Surrogate-model predictions

β-Ga2O3 in C2/m, Hf_Ga-F_i pair; ML-predicted HSE06; equilibrium binding energy at mid-gap 1.01 eV
ZrSiO4 in I41/amd, Ba_Si substitutional defect as a nearest neighbour of one Sb atom in place of a host Si atom; estimated HSE06; binding energy when E_F lies at mid-gap 0.67 eV
c-Si, Fe_i-O_i pair; ML-HSE06; pair binding energy for a Fermi level at the conduction band's bottom 0.43 eV
monoclinic HfO2 in P21/c, nearest-neighbour pair of a single Fe atom replacing Hf and the Cu_i defect; estimated HSE06; binding energy (positive if they attract) (Fe_Hf(-2) + Cu_i(+1) → Fe_Hf–Cu_i(-1)) 1.29 eV
rutile SnO2, 1NN complex of a single I atom replacing O with the Sb_Sn substitutional defect; ML-predicted HSE06 (remark: shallow levels aren't counted); +4/+2 thermodynamic level below the CBM 2.82 eV
C in Fd-3m, Al on C's site next to vanadium (V, which isn't a vacancy) on C's site; ML-estimated HSE06 hybrid DFT (remark: shallow levels aren't counted); charge-state transition level (0/+1) referenced to the VBM 1.21 eV
monoclinic ZrO2, Ba on Zr's site next to N on O's site; ML-estimated HSE06; binding energy of the complex formed via Ba_Zr(0) + N_O(+3) → Ba_Zr–N_O(+3) 2.92 eV
crystalline InGaZnO4, with Ga and Zn ordered in rows, one Li atom in an interstitial position and a single Fe interstitial side by side; surrogate HSE06; binding energy (positive if they attract) (Fe_i(+1) + Li_i(+1) → Fe_i–Li_i(+2)) -0.22 eV
tetragonal SrTiO3 in I4/mcm, Be atom occupying a Ti site paired with Na substituting for Ti; ML-HSE06 (remark: shallow levels aren't counted); ε(0/-1) above the valence band maximum 0.54 eV
c-BAs, complex of a chlorine atom occupying an arsenic site and an extra, interstitial beryllium atom; ML-HSE06; energy lowering upon pairing, Cl_As(+2) + Be_i(0) → Cl_As–Be_i(+2) 0.42 eV
bixbyite In2O3, complex of substitutional aluminum on the indium sublattice and an extra, interstitial copper atom; surrogate HSE06; pair binding energy for a Fermi level at mid-gap 0.52 eV
Cu2O in Pn-3m, zirconium substituting for copper beside a tin atom occupying a copper site; ML-predicted HSE06 (remark: shallow levels aren't counted); E(+1/0) − E_VBM 1.19 eV